Estimated by a model fitted to DFT

| formula | symmetry | system | functional | migration barrier [eV] |
|---|---|---|---|---|
| SiO2 | P3221 | Hf migration by the interstitial mechanism, α-quartz, charge +1 | ML-predicted DFT-r2SCAN | 1.01 |
| GeO2 | P3121 | As migration by the interstitial mechanism, α-quartz, charge +5 | ML-predicted DFT-r2SCAN | 1.47 |
| SnO2 | P42/mnm | Nb migration by the interstitial mechanism, rutile, charge +4 | ML-predicted DFT-HSE06 | 1.23 |
| diamond-cubic Ge | - | migration of the Mg_{Ge}–Va_{Ge} pair, 2+ charge state | ML-estimated DFT-r2SCAN | 1.27 |
| β-Si3N4 | - | O_{i} migration, 2+ charge state | ML-DFT-r2SCAN | 1.2 |
| C | Fd-3m | Fe migration by the vacancy mechanism, diamond-cubic, on C's site, paired with a vacancy of C, charge +3 | ML-DFT-r2SCAN | 7.74 |
| zinc-blende InP | - | migration of the C_{P}–Va_{P} pair, 2- charge state | ML-estimated DFT-r2SCAN | 2.02 |
| ordered zinc-blende SiGe | - | Al_{i} migration, neutral charge state | estimated DFT-HSE06 | 1.49 |
| GaP | F-43m | Mn migration by the interstitial mechanism, zinc-blende, charge +1 | estimated DFT-r2SCAN | 0.56 |
| C54 TiSi2 | - | migration of the Pd_{Si}–Va_{Si} pair | estimated DFT-r2SCAN | 1.29 |
| β-Ga2O3 | - | C_{i} migration, 2+ charge state | estimated DFT-r2SCAN | 1.25 |
| Pt | Fm-3m | F migration by the interstitial mechanism, fcc | ML-predicted DFT-r2SCAN | 0.99 |